# A fitted model's guesses for known or invented materials

ML-DFT-r2SCAN run on Mg3CrFeCo3B16 (Pm) finished: incompressibility = 222 GPa
ML-DFT-r2SCAN run on cubic SiZn (Pm-3m) finished: unscreened plasma frequency = 8.9 eV
ML-DFT-HSE06 run on monoclinic Li2AlRhO4 (C2/m) finished: predicted bandgap = 3.9 eV
ML-r²SCAN+rVV10 on a learned potential's paths run on monoclinic Hf3O4 (C2/m), O vacancy (Va_O) diffusion, path: the easiest finished: migration barrier = 2.0 eV
ML-r²SCAN+U+rVV10 run on triclinic Li7Fe9O18 (P-1), (001)-oriented surface finished: IP = 5.1 eV
ML-DFT-HSE06 run on Cs4K4MgZnP4 (Pna21), K on Zn's site (remark: further charges may be stable) finished: (0/1+) charge transition level above the VBM = 0.6 eV
ML-DFT-r2SCAN run on orthorhombic Sc2MgAg6 (Pccn) finished: unscreened plasma frequency = 4.0 eV
ML-DFT-r2SCAN run on cubic Sc6WN8 (Fm-3m), (100)-oriented surface finished: surface energy γ = 1.2 J/m2
ML-r²SCAN+rVV10 with HSE06 band edges run on Fm-3m Al(111) on Pbam PbZrO3(001) (remark: this method failed a lab check) finished: φBn = 0.3 eV
ML-r²SCAN+rVV10 with HSE06 band edges run on F-43m BeS (111)B with an I4/mmm WSi2 (101) overlayer (remark: this method failed a lab check) finished: φBn = 1.9 eV
ML-DFT-r2SCAN run on orthorhombic MoTe3 (Cmcm) finished: resistivity ρ at 300 K = 89 μΩ cm
ML-r²SCAN+rVV10 run on Ca3Mo2Se9 (R3m) finished: mh* = 1.6 m₀
ML-DFT-r2SCAN run on ScCu2Ga on CdZnTe2(110) finished: interfacial energy per unit area (γ_int) = 0.0 J/m2
ML-r²SCAN+rVV10 run on MgZn4Se5 (Cmc21), temperature: 300 finished: isotropic average of the lattice thermal conductivity tensor at 300 K without isotopic disorder (phonon Boltzmann equation, r2SCAN meta-GGA) = 12 W m-1 K-1
an ML model of a learned potential run on amorphous Al0.7Si0.3O1.41N0.16 finished: ρ_mass = 2.8 g/cm³
ML-DFT-r2SCAN run on ErPtIn (P-62m) finished: resistivity ρ at 300 K = 43 μΩ cm
ML-DFT-HSE06 run on Be2Ge5N8 (Pnma), interstitial Ge (remark: further charges may be stable) finished: (1−/0) charge transition level above the VBM = 3.4 eV
ML-DFT-r2SCAN run on orthorhombic HfSeO4 (Cmm2), temperature: 300 finished: isotropic average of the lattice thermal conductivity tensor at 300 K without isotopic disorder (phonon Boltzmann equation, r2SCAN meta-GGA) = 4 W m-1 K-1
ML-r²SCAN+rVV10 run on bilayer Lu2CBr2 (remark: this method failed a lab check) finished: separation work = 0.24 J/m2
ML-r²SCAN+U run on rhombohedral Ni2CoMoO6 (R3) finished: rigidity modulus = 70 GPa
ML-r²SCAN+D3 run on amorphous Ge26As42Se17S15 (at.%) (remark: a learned potential made the glass) finished: ΔE_form = 0.0 eV atom⁻¹
ML-r²SCAN+U run on Rb3CdF7 (P4/mbm) finished: E_f = -2.3 eV atom⁻¹
ML-HSE06+SOC run on junction between AlAs0.1875P0.8125 and In0.25Al0.75As0.9375P0.0625 grown on GaAs(001) (remark: this method failed a lab check) finished: conduction-band edge of In0.25Al0.75As0.9375P0.0625 above that of AlAs0.1875P0.8125 = 0.4 eV
ML-r²SCAN+U run on Zr21VGe3O49 (C2/m) finished: mh* = 41 m₀